Surrogate-model predictions

Within surrogate r2SCAN+rVV10, F-43m InP(110) on Fm-3m Cs2PtCl6(110) is found to have a work of separation of 0.3 J/m^2.